a-Al0.64Zn0.36OxNy (N/(N+O) = 0.5) by ML-DFT-r2SCAN (remark: a learned potential made the glass) → static relative permittivity 10.7